Estimates, from a fitted model

For each compound: ML-estimated lattice thermal conductivity [W/(m K)]; ML-estimated Debye temperature [K]; ML-estimated room-temperature thermal conductivity [W/(cm K)]; ML-estimated mean atomic volume [Å³]; ML-estimated bulk modulus B [GPa]
MnZn<sub>2</sub>FeO<sub>4</sub>: 9 407 0.055 11.97 131
GeTeSe: 1.5 169 0.0167 29.5 21.3
K<sub>12</sub>Sn<sub>5</sub>Se<sub>16</sub>: 0.60 159 0.0085 32.9 15.9
Mn<sub>3</sub>B: 19 571 0.101 9.98 178
Na<sub>6</sub>Sr<sub>5</sub>In<sub>2</sub>: 0.9 172 0.146 39.9 14.7
Gd<sub>3</sub>Si<sub>7</sub>: 2.8 355 0.194 18.49 91
ErSb0.25As0.75: 6.9 274 0.068 24.9 79
ZrCd<sub>2</sub>Sb<sub>2</sub>: 1.5 198 0.0204 26.3 55